# Values estimated by a neural network for known or invented materials (not first-principles results)

When cubic RhPdZr (space group #227) is calculated with ML-r2SCAN meta-GGA, the zero-point energy correction is 26 meV per atom. When AgCd2GaSe4 (space group I-42m) is calculated with ML-r2SCAN+rVV10, the zero-point energy correction is 25 meV per atom. When Ca5MnS6 (space group C2/m) is calculated with ML-r2SCAN+U, the zero-point energy correction is 36 meV per atom. We ran ML-r2SCAN meta-GGA on orthorhombic NdO2H2Cl (space group #62) and found that its zero-point energy correction is 136 meV per atom. When Ca2CdTe2Br2 (space group C2/m) is calculated with ML-r2SCAN+rVV10, the zero-point energy correction is 20 meV per atom. When tetragonal Mg5S4Se (space group #139) is calculated with ML-r2SCAN+rVV10, the zero-point energy correction is 40 meV per atom. We ran ML-r2SCAN meta-GGA on rhombohedral AlZn2CuSe4 (space group #160) and found that its zero-point energy correction is 30 meV per atom. When GeS2 (space group P21/c) is calculated with ML-r2SCAN+rVV10, the zero-point energy correction is 44 meV per atom. When rhombohedral PtSc6N3O18 (space group #148) is calculated with ML-r2SCAN meta-GGA, the zero-point energy correction is 87 meV per atom. We ran ML-r2SCAN+U on trigonal CrSrFe2O4 (space group #164) and found that its zero-point energy correction is 57 meV per atom. We ran ML-r2SCAN meta-GGA on hexagonal CoFe3LuB (space group #191) and found that its zero-point energy correction is 45 meV per atom. We ran ML-r2SCAN meta-GGA on hexagonal Nb3ScO6 (space group #193) and found that its zero-point energy correction is 74 meV per atom. When LiVOF3 (space group Pbam) is calculated with ML-r2SCAN+U, the zero-point energy correction is 63 meV per atom. We ran ML-r2SCAN+rVV10 on Tl2Ac2Ti3O10 (space group I4/mmm) and found that its zero-point energy correction is 55 meV per atom. We ran ML-r2SCAN meta-GGA on tetragonal Rh4SnAg3Cu4 (space group #129) and found that its zero-point energy correction is 27 meV per atom. When orthorhombic BiLu7O8F8 (space group #33) is calculated with ML-r2SCAN+rVV10, the zero-point energy correction is 53 meV per atom. We ran ML-r2SCAN+U on triclinic P6MnInB6O18 (space group #2) and found that its zero-point energy correction is 103 meV per atom. When tetragonal CuAgPS4 (space group #82) is calculated with ML-r2SCAN meta-GGA, the zero-point energy correction is 42 meV per atom. When trigonal Al2MgC2 (space group #164) is calculated with ML-r2SCAN meta-GGA, the zero-point energy correction is 80 meV per atom. We ran ML-r2SCAN+U on FeY(BO3)2 (space group R-3) and found that its zero-point energy correction is 97 meV per atom. When triclinic Pt7TiLi16O24 (space group #1) is calculated with ML-r2SCAN meta-GGA, the zero-point energy correction is 72 meV per atom. We ran ML-r2SCAN meta-GGA on hexagonal Al2H3P3O9 (space group #176) and found that its zero-point energy correction is 129 meV per atom. When perovskite VScO3 is calculated with ML-r2SCAN+U, the zero-point energy correction is 70 meV per atom. When NaNdCdTeO6 (space group Cmc21) is calculated with ML-r2SCAN+U, the zero-point energy correction is 60 meV per atom. We ran ML-r2SCAN meta-GGA on monoclinic Ti3ZrO8 (space group #3) and found that its zero-point energy correction is 73 meV per atom. When monoclinic AgAsO2F2 (space group #14) is calculated with ML-r2SCAN meta-GGA, the zero-point energy correction is 61 meV per atom. When TlSnCl3 (space group Pnma) is calculated with ML-r2SCAN+rVV10, the zero-point energy correction is 19 meV per atom. When trigonal Zn2CdSb2 (space group #164) is calculated with ML-r2SCAN meta-GGA, the zero-point energy correction is 19 meV per atom. We ran ML-r2SCAN+rVV10 on orthorhombic CdHg2Se2S (space group #36) and found that its zero-point energy correction is 23 meV per atom. We ran ML-r2SCAN meta-GGA on orthorhombic Mg3Co3Si4 (space group #35) and found that its zero-point energy correction is 48 meV per atom. We ran ML-r2SCAN meta-GGA on Rh2GeO5 (space group Pnma) and found that its zero-point energy correction is 78 meV per atom. When rhombohedral Cr3InCd2S8 (space group #166) is calculated with ML-r2SCAN meta-GGA, the zero-point energy correction is 42 meV per atom.